Approximate values from a learned model:

formula & symmetry & functional & gap slope with pressure [meV/GPa] \\
\hline
Ba7SrNb4Ag4O24 & Pmmn & ML-DFT (r2SCAN) & 8 \\